To the reader: each result here is what a machine-learned model estimates the named functional would give, not a calculation or measurement. Some random noise has been added.

The pair binding energy (neutral defects, isolated defects minus complex) obtained with ML-estimated HSE06 for a scandium–silver defect pair (Sc_Hf–Ag_i) in zircon-type HfSiO4 is 6.3 eV.
This section concerns interstitial C next to interstitial Hf in MgO (Fm-3m), whose association energy (positive means attraction) for neutral defects in ML-estimated HSE06 is 7.02 eV.
The ML-estimated HSE06 result for the binding energy (positive if they attract) (between neutral defects) of Mo on Ge's site next to Sr on Ge's site in alpha-quartz GeO2 (P3121) is 3.2 eV.
For a system consisting of vanadium on In's site next to interstitial Mo in CuAu-I ordered InGaAs2 (P-4m2, an ordered alloy), the ML-estimated HSE06 binding energy (positive if they attract) (between neutral defects) is 2.02 eV.
